Q: What does ML-r2SCAN with HSE06 band edges give for the V<sub>Mg</sub> defect in cubic Mg<sub>6</sub>HfO<sub>8</sub> [Fm-3m, No. 225] (at the allowed chemical potentials that minimize its formation energy) (remark: further charges may be stable)?
A: The formation energy in the -1 charge state with the Fermi level at the valence band maximum is 5.09 eV.

Task: estimate the ML-r2SCAN+rVV10 result for Rh(111) on CaTiO3(100) (orthorhombic perovskite structure) (remark: this method failed a lab check).
Answer: work of adhesion (limited to the metal's work of cohesion) 1.24 J/m2

Q: What does ML-r2SCAN+U give for Ba2HfMnO5 [P21/c]?
A: The energy advantage of parallel spin alignment over the best alternative arrangement is -23 meV per magnetic atom.

Task: estimate the ML-r2SCAN result for FrLiAm2O4 [Cmcm].
Answer: single-crystal elastic constant C13 52 GPa

Task: estimate the ML-r2SCAN result for tetragonal neodymium orthoniobate (NdNbO<sub>4</sub>) [I4<sub>1</sub>/amd, No. 141] (evaluated at temperature T = 300 K).
Answer: phonon frequency below which 50% of the heat is carried 59.7 cm-1

Q: What does ML-r2SCAN+rVV10 give for TaCo5Te12 [C2/m]?
A: The plasma frequency along the direction where it is highest is 3.37 eV.

Task: estimate the ML-r2SCAN result for cubic FeNiSn [F-43m, No. 216].
Answer: volume per atom 16.0 A^3/atom

Task: estimate the ML-HSE06 result for BiInO2F2 [Pc].
Answer: refractive index 1.95